Rough figures, taken from calculations and perturbed at random

| compound | symmetry | system | functional | remark | result |
|---|---|---|---|---|---|
| monoclinic HfO2 | - | Sr_Hf-H_i pair | approximate HSE06 | the host may rearrange around Sr_Hf–H_i(+2); a lower state of Sr_Hf–H_i(+2) may be missing; the host may rearrange around Sr_Hf(+1) | binding energy of the +2 complex 0.41 eV |
| diamond cubic Si | Fd-3m | first-neighbour pair formed by Au at a site normally held by Si and Ga on the Si sublattice | approximate HSE06 | - | binding energy evaluated at the valence band's top 1.67 eV |
| α-Al2O3 | - | single Cu interstitial as a nearest neighbour of C substituting for O | approximate HSE06 | a level of C_O–Cu_i may be missing | binding energy with pair and constituents neutral 5.6 eV |
| monoclinic Ga2O3 | - | complex of the Zn_Ga substitutional defect and Li occupying one Ga site at nearest-neighbour separation | approximate HSE06 | - | energy released by the reaction Li_Ga(+1) + Zn_Ga(-1) → Li_Ga–Zn_Ga(0) 0.77 eV |
| low quartz (SiO2) | - | N-on-O substitution immediately neighbouring substitutional B on the Si site | approximate HSE06 | - | pair binding energy for a Fermi level at the conduction band's bottom -1.65 eV |
| cubic GaAs | - | one C atom in place of a host As atom directly beside the As monovacancy | approximate HSE06 | v_As can rearrange into a lower defect | binding energy (positive if they attract) (C_As(-1) + v_As(+1) → C_As–v_As(0)) 0.24 eV |
| CuAu-I ordered InGaAs2 | P-4m2 | nearest-neighbor pair of a vacant arsenic site and a Si_Ga substitution, an ordered alloy | approximate HSE06 | - | fixed-charge binding energy (q = +2) -0.37 eV |
| monoclinic ZrO2 | - | complex of the H_i defect and Nb substituting for Zr at nearest-neighbour separation | approximate HSE06 | - | complex binding energy with E_F at mid-gap -0.2 eV |
| bulk hexagonal BN | - | nearest-neighbour pair of the Si-on-B substitution and the Mg-on-B substitution | approximate HSE06 | - | reaction energy gain for Mg_B(0) + Si_B(+1) → Mg_B–Si_B(+1) 0.73 eV |
| SiGe, ordered as zinc blende (the real alloy is random) | - | substitutional B on the Si sublattice next to a Si vacancy | approximate HSE06 | B_Si–v_Si can rearrange into a lower defect; B_Si(-1) can rearrange into a lower defect | stabilization energy of the pair in B_Si(-1) + v_Si(0) → B_Si–v_Si(-1) 0.16 eV |
| wurtzite AlN | - | Ga_Al-N_i pair | approximate HSE06 | - | fixed-charge binding energy for Ga_Al(0) + N_i(0) → Ga_Al–N_i(0) 0.01 eV |
| zinc-blende InP | F-43m | complex of a Mg_In substitution and an O_P substitution | approximate HSE06 | - | binding energy (positive if they attract) (between neutral defects) 2.75 eV |
| wurtzite GaN | P63mc | As atom occupying a N site paired with a Fe_Ga substitution | approximate HSE06 | - | binding energy for As_N(+1) + Fe_Ga(0) + h⁺ → As_N–Fe_Ga(+2) 0.85 eV |
| c-In2O3 | - | Ga_In-N_O pair | approximate HSE06 | - | binding energy, neutral complex from neutral partners 0.27 eV |